{"formula": "a-Al2O3 with a BaMn overlayer", "xc": "ML-r2SCAN meta-GGA", "remark": "a learned potential made the glass; this method failed a lab check", "eWF [eV]": 3.28}
{"formula": "a-HfO2 with a PtY overlayer", "xc": "ML-r2SCAN meta-GGA", "remark": "a learned potential made the glass; this method failed a lab check", "eWF [eV]": 3.45}
{"formula": "a-ZrO2 with a crystalline Zr3VN4 overlayer, with 7 interfacial O atoms per nm²", "xc": "ML-r2SCAN meta-GGA", "remark": "a learned potential made the glass; this method failed a lab check", "eWF [eV]": 4.36}
{"formula": "a-HfO2 with a V3Si overlayer", "xc": "ML-r2SCAN meta-GGA", "remark": "a learned potential made the glass; this method failed a lab check", "eWF [eV]": 3.83}
{"formula": "a-Al2O3 with a largely disordered La3Ru overlayer", "xc": "ML-r2SCAN meta-GGA", "remark": "a learned potential made the glass; this method failed a lab check", "eWF [eV]": 3.23}
{"formula": "a-Al2O3 with a Mg3Ti overlayer", "xc": "ML-r2SCAN meta-GGA", "remark": "a learned potential made the glass; this method failed a lab check", "eWF [eV]": 3.39}
{"formula": "crystalline Ti3NbC4 on amorphous HfO2 with 7 O/nm² between them", "xc": "ML-r2SCAN meta-GGA", "remark": "a learned potential made the glass; this method failed a lab check", "eWF [eV]": 3.81}
{"formula": "OsSi on amorphous HfO2", "xc": "ML-r2SCAN meta-GGA", "remark": "a learned potential made the glass; this method failed a lab check", "eWF [eV]": 4.00}
{"formula": "Ta3Co on amorphous HfSiO4", "xc": "ML-r2SCAN meta-GGA", "remark": "a learned potential made the glass; this method failed a lab check", "eWF [eV]": 4.14}
{"formula": "a-ZrO2 with a HfRh overlayer, with 2 interfacial O atoms per nm²", "xc": "ML-r2SCAN meta-GGA", "remark": "a learned potential made the glass; this method failed a lab check", "eWF [eV]": 3.74}
{"formula": "a-Al2O3 with a NbMo overlayer", "xc": "ML-r2SCAN meta-GGA", "remark": "a learned potential made the glass; this method failed a lab check", "eWF [eV]": 3.91}
{"formula": "Cd3Bi on amorphous HfO2 with 2 O/nm² between them", "xc": "ML-r2SCAN meta-GGA", "remark": "a learned potential made the glass; this method failed a lab check", "eWF [eV]": 4.54}
{"formula": "V3Nb on amorphous ZrO2", "xc": "ML-r2SCAN meta-GGA", "remark": "a learned potential made the glass; this method failed a lab check", "eWF [eV]": 3.91}
{"formula": "a-HfSiO4 with a CdBa overlayer", "xc": "ML-r2SCAN meta-GGA", "remark": "a learned potential made the glass; this method failed a lab check", "eWF [eV]": 3.63}
{"formula": "a-Al2O3 with a crystalline Zr3Nb overlayer, with 4.5 interfacial O atoms per nm²", "xc": "ML-r2SCAN meta-GGA", "remark": "a learned potential made the glass; this method failed a lab check", "eWF [eV]": 3.65}
{"formula": "a-Al2O3 with a crystalline Au3Al overlayer", "xc": "ML-r2SCAN meta-GGA", "remark": "a learned potential made the glass; this method failed a lab check", "eWF [eV]": 4.57}